Rough figures, taken from calculations and perturbed at random.

Within the approximate PBE0 approximation, the (1−/1+) charge transition level above the VBM for substitutional S on the N site (S_N) in cubic BN (remark: at or just beyond a band edge in HSE06) takes the value about 5.9 eV.
[approximate r2SCAN meta-GGA] The Eb for As_C¹⁺ + Ge_C⁰ → (As_C-Ge_C)¹⁺ (positive if bound) for the Ge–As complex (Ge_C–As_C) in C (Fd-3m, cubic) is about -2.3 eV.
For Sc on Ti's site next to a vacancy of Sr in tetragonal SrTiO3 (I4/mcm) (remark: sensitive to the host's soft mode; the perfect host can distort, which the reference lacks; the host may rearrange around Sc_Ti–v_Sr(0)), approximate HSE06 hybrid DFT gives the metastable (1−/0) charge transition level below the CBM as about 2.72 eV.
What does approximate r2SCAN+rVV10 with HSE06 band edges give for the valence band offset ΔEv (positive if lower in BaZrO₃) of a Ca₂Ge(100)/BaZrO₃(100) junction? about 4.70 eV.
The approximate r2SCAN meta-GGA result for the interface segregation energy with respect to a bulk-like site in Si₀.₅Ge₀.₅ of Cl_i at the Si₀.₅Ge₀.₅/Si(001) heterointerface (areal density 1.69 × 10¹⁴ cm⁻²) (remark: the alloy is an ordered stand-in) is about 0.0 eV.
For the energy of partitioning from InP into In₀.₅Ga₀.₅As for Cd replacing Ga or In at the interface of In₀.₅Ga₀.₅As grown on InP(001) (areal density 1.43 × 10¹⁴ cm⁻²), the approximate HSE06 hybrid DFT value is -0.28 eV.
Using approximate HSE06 hybrid DFT, we find that the interface segregation energy with respect to a bulk-like site in Al₀.₂₅Ga₀.₇₅As for Bi incorporated on the As sublattice at the Al₀.₂₅Ga₀.₇₅As-on-GaAs(001) interface (areal density 1.56 × 10¹⁴ cm⁻²) is -0.1 eV.
The table lists the approximate r2SCAN+rVV10 with HSE06 band edges conduction band offset ΔEc (positive if lower in TiNiSn) for P21/c SrBiO3(010) on F-43m TiNiSn(110) as about -0.1 eV.
For Al on Zr's site next to Mg on Hf's site in HfZrO4 (Pc, an ordered alloy) (remark: the host may rearrange around Al_Zr–Mg_Hf(-1); Al_Zr–Mg_Hf can rearrange into a lower defect), we find the approximate HSE06 hybrid DFT metastable (2−/1−) charge transition level below the CBM to be about 3.19 eV.
